Estimates, from a fitted model

ML-estimated bandgap [electronvolts]
SrCe2TeO6: 2.76
MnAlAsO: 1.38
LaAlSeO6: 5.16
Zn0.25Hg0.75Cr2Se4: 0.79
InSbSe3: 1.24
ZnBr0.2Cl1.8: 5.84
BaLiLuTe3: 1.97
CsSi0.2C0.8OF3: 8.03
Sr3Ga3N5: 2.41
Hg0.1TePb1.9Se (Fm-3m, cubic): 0.26
Lu0.32Pr0.68VO4: 3.36
NdO6SbSr2: 4.03
Li0.7Mn0.3Ga0.2Si1.8N3: 4.23
Cs4Co3SnI12: 1.85
K4SiS4: 3.59
Sn0.7Sr0.3O: 2.36